{"compound": "Rh(110)/Cu(100), lattice match 2", "method": "ML-r²SCAN+rVV10", "remark": "this method failed a lab check", "interface separation energy [J/m²]": 3.93}
{"compound": "Ir(111)/Ho(0001)", "method": "ML-r²SCAN+rVV10", "remark": "this method failed a lab check", "interface separation energy [J/m²]": 5.04}
{"compound": "MgO(100)/Fe₄N(100)", "method": "ML-r²SCAN+rVV10", "remark": "this method failed a lab check", "interface separation energy [J/m²]": 1.86}
{"compound": "HfIr₃(110)/Sc₂O₂S(0001)", "method": "ML-r²SCAN+rVV10", "remark": "this method failed a lab check", "interface separation energy [J/m²]": 1.72}